This document contains no calculations or measurements, only machine-learned estimates of what each named method would give. Some random noise has been added.

In the case of a substitutional Se atom in the interfacial region of Y/Si(111) (remark: an idealized interface), the energy of segregation (dopant at the optimal interface site minus dopant in the semiconductor) from ML-r2SCAN is about -4.97 eV.
Density functional theory with ML-r2SCAN puts the interfacial segregation energy for interstitial Mn at the V3Ge (relaxed from COD 1538974)/SiGe(001) interface (remark: an idealized interface) at about -3.0 eV.
We consider an extra Pd atom between lattice sites at the interface that Si(110) forms with Zr3Au (relaxed from COD 1510331) (remark: an idealized interface), for which the ML-r2SCAN interface segregation energy (lowest-energy interface site minus semiconductor bulk site) is -2.23 eV.
Note that the ML-r2SCAN segregation energy per dopant atom for Be occupying one Si site where TiSb meets Si(001) (remark: an idealized interface) is -2.19 eV.
The ML-r2SCAN value of the interfacial segregation energy for the Be_Si substitutional defect at the Si(001) face beneath a layer of amorphous Ba0.8La0.2O1.1 (remark: an idealized interface; a learned potential made the glass) is -1.78 eV.
The ML-r2SCAN value of the solute segregation energy (energy with the dopant at its preferred interface site less that with it in the semiconductor) for the Eu/Si(001) heterointerface hosting interstitial Fe (remark: an idealized interface) is about -4.5 eV.
The ML-r2SCAN value of the dopant segregation energy (best interface site relative to the semiconductor interior, negative if the interface is preferred) for the Ta interstitial at an interface site in the amorphous HfO2/Ge(001) stack (remark: an idealized interface; a learned potential made the glass) is -5.8 eV.
Within ML-r2SCAN, the minimum segregation energy (interface minus semiconductor interior, at the most favourable site) for the Ni (fcc)/SiGe(110) interface with Hf at an interstitial site (remark: an idealized interface) comes to -3.16 eV.
For a substitutional Se atom sitting between the LaH2 film and the Si(111) surface (remark: an idealized interface), the segregation energy (negative when the best interface site is more stable than a site inside the semiconductor) expected from ML-r2SCAN is -1.4 eV.
Checked the ML-r2SCAN interfacial segregation energy (energy at the preferred interface site, taking the semiconductor interior as zero) for B occupying one Si site at the junction of Y5Ge3 and Si(001) (remark: an idealized interface) and got -1.2 eV.
With the ML-r2SCAN functional, the energy of segregation (dopant at the optimal interface site minus dopant in the semiconductor) for B substituting for Ge at the plane of contact between La (fcc) and Ge(111) (remark: an idealized interface) works out to about -1.0 eV.
For an extra Mn atom between lattice sites at the buried interface of TiB-covered Si(001) (remark: an idealized interface), the interfacial dopant segregation energy expected from ML-r2SCAN is -2.6 eV.
When an interstitial F atom in the interfacial region of RhSi (FeSi type)/SiGe(001) (remark: an idealized interface) is treated with ML-r2SCAN, the dopant segregation energy is about -0.6 eV.
We consider the NiAl/Ge(110) interface with the Al interstitial (remark: an idealized interface), for which the ML-r2SCAN interfacial segregation energy is -2.27 eV.
Based on ML-r2SCAN, the segregation energy (best interface site versus semiconductor bulk, negative values favour pile-up) for As substituting for Si at the junction of NbB and Si(111) (remark: an idealized interface) is estimated at -1.0 eV.
The ML-r2SCAN result for the segregation energy (best interface site versus semiconductor bulk, negative values favour pile-up) of the Mo/Ge(001) interface with the S-on-Ge substitution (remark: an idealized interface) is -2.31 eV.
If ML-r2SCAN is used for a substitutional N atom at the junction of NiSb and SiGe(001) (remark: an idealized interface), the resulting bulk-to-interface segregation energy is -1.4 eV.
Using ML-r2SCAN, we find that the segregation energy (best interface site versus semiconductor bulk, negative values favour pile-up) for one In atom in place of a host Si atom at the Si(110) face beneath a layer of TaV2 (relaxed from COD 1527465) (remark: an idealized interface) is -1.48 eV.
